Values estimated by a neural network (not calculations):

## silver indium oxide (AgInO<sub>2</sub>) (space group R-3m, No. 166)
ML-r2SCAN shifted to the HSE06 gap results
ordinary-ray index of refraction at a wavelength of 589 nm: 2.27